Surrogate-model predictions

* tetragonal ZnGeP₂(110) on top of cubic Rb₂S(110): surrogate r2SCAN+rVV10 work of separation 0.75 J m⁻²
* trigonal Co₂AlSi₂(01-11) on top of rhombohedral Bi₂Se₃(0001): surrogate r2SCAN+rVV10 (remark: this method failed a lab check: work of separation) work of separation 0.67 J m⁻²
* hexagonal YCuO₂(10-10) on top of orthorhombic K₂PtS₂(001): surrogate r2SCAN+rVV10 work of separation 0.36 J m⁻²
* orthorhombic SrSnO₃(010) on top of cubic AlP(100): surrogate r2SCAN+rVV10 work of separation 2.01 J m⁻²
* orthorhombic IrSi(011) on top of orthorhombic SrRuO₃(010): surrogate r2SCAN+rVV10 work of separation 2.44 J m⁻²
* fcc Cu(110) on top of fcc Pt(100): surrogate r2SCAN+rVV10 work of separation 3.88 J m⁻²
* orthorhombic Bi₂O₂S(110) on top of rhombohedral GeSb₂Te₄(0001): surrogate r2SCAN+rVV10 work of separation 0.29 J m⁻²
* tetragonal Ta₂Ni(110) on top of orthorhombic Ag₃Sn(001): surrogate r2SCAN+rVV10 work of separation 3.28 J m⁻²
* I4/mmm In(101) on Pm-3m Sr3SnO(110): surrogate r2SCAN+rVV10 work of separation 1.15 J m⁻²
* rhombohedral RbDyO₂(10-14) on top of hexagonal WS₂(0001): surrogate r2SCAN+rVV10 work of separation 0.42 J m⁻²
* hexagonal NiAs(10-10) on top of hexagonal Cd(0001): surrogate r2SCAN+rVV10 work of separation 1.16 J m⁻²
* rhombohedral RbTmO₂(10-14) on top of rhombohedral BiI₃(01-12): surrogate r2SCAN+rVV10 work of separation 0.5 J m⁻²
* orthorhombic TiSi(110) on top of fcc Ag(100): surrogate r2SCAN+rVV10 work of separation 2.01 J m⁻²
* monoclinic ZrTe₃(001) on top of tetragonal Pb₂ZrTiO₆(100) [perovskite (110)]: surrogate r2SCAN+rVV10 (remark: this method failed a lab check: work of separation) work of separation 0.44 J m⁻²
* Im-3m Mo(110) on P63/mmc Ti(0001): surrogate r2SCAN+rVV10 work of separation 5.56 J m⁻²
* hexagonal NbSi₂(10-10) on top of cubic ZrN(100): surrogate r2SCAN+rVV10 work of separation 2.59 J m⁻²
* monoclinic NbAs₂(10-1) on top of cubic TaN(100): surrogate r2SCAN+rVV10 work of separation 1.71 J m⁻²
* bcc V(110) on top of post-perovskite CaPtO₃(010): surrogate r2SCAN+rVV10 (remark: this method failed a lab check: work of separation) work of separation 6.45 J m⁻²
* Pbcn V2C(010) on Fm-3m Au(111): surrogate r2SCAN+rVV10 work of separation 3.16 J m⁻²
* orthorhombic ZrPtGe(100) on top of tetragonal CuAl₂(101): surrogate r2SCAN+rVV10 work of separation 3.36 J m⁻²
* P4/nmm NaMgAs(001) on Fd-3m ZnGa2O4(100): surrogate r2SCAN+rVV10 work of separation 1.2 J m⁻²
* R-3 ZnGeO3(0001) on R-3 MgPdF6(0001): surrogate r2SCAN+rVV10 work of separation 1.24 J m⁻²
* I41/amd YPO4(100) on I41/a SrAu2O4(112): surrogate r2SCAN+rVV10 work of separation 0.59 J m⁻²
* hexagonal C(0001) on top of CsCl-type YbIn(111): surrogate r2SCAN+rVV10 work of separation 0.8 J m⁻²
* tetragonal MoO₂(001) on top of trigonal Ti₂O(10-10): surrogate r2SCAN+rVV10 work of separation 4.61 J m⁻²
* Fm-3m NdTe(100) on F-43m BN(100): surrogate r2SCAN+rVV10 (remark: this method failed a lab check: work of separation) work of separation 1.98 J m⁻²
* P63/mmc MoTe2(0001) on Fm-3m Tl2PtCl6(111): surrogate r2SCAN+rVV10 work of separation 0.36 J m⁻²
* FeB-type ZrGe(010) on top of orthorhombic CuTe(001): surrogate r2SCAN+rVV10 work of separation 1 J m⁻²
* A15 Nb₃Au(100) on top of β-W(100): surrogate r2SCAN+rVV10 work of separation 6.46 J m⁻²
* Sr(111)/rutile-type GeO₂(100): surrogate r2SCAN+rVV10 (remark: this method failed a lab check: a work of adhesion's change between two substrates) work of separation 2.35 J m⁻²
* L21 Co₂FeAl(110) on top of fcc Ag(100): surrogate r2SCAN+rVV10 work of separation 2.79 J m⁻²
* hexagonal Hf₅Ge₃(10-10) on top of cubic LaRu₂(100): surrogate r2SCAN+rVV10 work of separation 3.68 J m⁻²